palladium(111)–calcium titanate (100) (orthorhombic perovskite structure) interface / ML-r2SCAN+rVV10 with HSE06 band edges / electron Schottky barrier 0.63 eV
AgMg(110)–indium oxide (11$\bar{2}$0) (corundum structure) interface / ML-r2SCAN+rVV10 with HSE06 band edges / electron Schottky barrier -0.63 eV
Pt$_{3}$Sn(111)–potassium bromide (001) (rock salt structure) interface / ML-r2SCAN+rVV10 with HSE06 band edges / electron Schottky barrier 3.01 eV
copper(111)–lithium oxide (111) (antifluorite structure) interface / ML-r2SCAN+rVV10 with HSE06 band edges / electron Schottky barrier 5.14 eV